1. Ce (001) on NbB (010) (CrB structure): ML-r2SCAN+rVV10 (remark: this method failed a lab check) interfacial work of separation 3.3 J m⁻²
2. Cu (001) on Ti2N (111) (anti-rutile structure): ML-r2SCAN+rVV10 (remark: this method failed a lab check) interfacial work of separation 2.9 J m⁻²
3. Al (001) on MoO3 (100) (molybdite structure): ML-r2SCAN+rVV10 (remark: this method failed a lab check) interfacial work of separation 2.3 J m⁻²
4. Fe (110) on Sc2O3 (110) (bixbyite structure): ML-r2SCAN+rVV10 (remark: this method failed a lab check) interfacial work of separation 1.5 J m⁻²